ordered ZnSnAs0.5P1.5 in C2, Li_{Zn} defect / ML-DD-RSH-CAM (remark: further charges may be stable) / (0/1−) CTL above the VBM 0.00 eV
SiAs in C2/m, C_{As} defect / ML-r2SCAN+rVV10 with HSE06 band edges (remark: further charges may be stable) / (0/1−) CTL above the VBM 0.32 eV
ordered Gd2Si0.5Ge1.5O7 in P-43m, V_{O} defect / ML-HSE (remark: further charges may be stable) / (0/1−) CTL above the VBM 5.24 eV
SrSc2Si3O10 in P2_1/m, N_{O} defect / ML-HSE (remark: further charges may be stable) / (0/1−) CTL above the VBM 2.55 eV
NdMgAsO in P4/nmm, As_{O} defect / ML-HSE (remark: further charges may be stable; 4f levels left out) / (0/1−) CTL above the VBM 1.49 eV
AgTiSbO5 in R3c, C_{O} defect / ML-DD-RSH-CAM (remark: further charges may be stable) / (0/1−) CTL above the VBM 2.64 eV
Cs2NaAsS4 in C2/m, La_{Cs} defect / ML-HSE (remark: further charges may be stable) / (0/1−) CTL above the VBM 2.70 eV
GeS2 in I4_1/acd, Sb_{Ge} defect / ML-HSE (remark: further charges may be stable) / (0/1−) CTL above the VBM 2.04 eV